# Estimates from a network trained on simulations for possibly hypothetical materials

tetragonal Sb4TiBa4 (I-42m, #121)
functional: ML-r²SCAN
energy separation between the two highest valence bands: 0.002 eV

monoclinic Nb2SrBaF14 (P21/c, #14)
functional: ML-r²SCAN
hole density-of-states effective mass: 19.6 m₀

Sn(101) [I41/amd] on a Lu2O3(110) [Ia-3] substrate
functional: ML-r2SCAN+rVV10 with HSE06 band edges
remark: this method failed a lab check
φBp: 3.63 eV

monoclinic Zn5Ag5Pt2 (C2/m, #12)
functional: ML-r²SCAN
R at λ = 633 nm: 79.6 %